formula	space group	theory	largest shear thickness coupling k2 [%]
ordered AlAs0.5P0.5	I-42d	ML-r2SCAN+rVV10 and r2SCAN	0.0
Ag2MnPbS4	I-4	ML-r2SCAN and HSE06	8.9
Ca3Be2Si2As3P7	C2	ML-r²SCAN	1.8
CsRbSiTe3	P2	ML-r2SCAN+rVV10 and HSE06	2.1
MgPtTi(NbO4)3	Cc	ML-PBEsol+U	2.3
ordered Mg0.5Zn0.5Se	Cm	ML-r²SCAN	1.3
Li2Al2SiS6	Cc	ML-r²SCAN	2.1
langbeinite-type Tl2Mg2Mo3O12	-	ML-PBEsol+U	1.4
LaSbTe3	R3m	ML-r2SCAN+rVV10 and r2SCAN	12.5
InCrO4	I4122	ML-r2SCAN+U and HSE06	0.4
SrMg3F8	Cm	ML-r²SCAN	12.6
Sr2Ca2SbPO	I4mm	ML-r2SCAN+rVV10 and r2SCAN	1.1
Cu2GeS3	Cmc21	ML-r²SCAN	0.2
AgGaBi4S8	F-43m	ML-r2SCAN and PBEsol+U	1.6
Cs3PS3	P213	ML-r2SCAN+rVV10 and r2SCAN	0.2
Ba3Mg2Al12In8Te35	P1	ML-r2SCAN+rVV10 and r2SCAN	1.4
BiAs3O9	Cc	ML-r²SCAN	3.0
Al5As3Se3	Pmm2	ML-r²SCAN	1.0
YZn2SbO6	R3	ML-r²SCAN	4.5
RuSeS	P213	ML-r²SCAN	0.0
InZn2TaO6	R3	ML-r²SCAN	4.6
NaTaMnW3O12	P21	ML-r2SCAN+U and HSE06	1.4
BaGaON	Pca21	ML-r²SCAN	1.3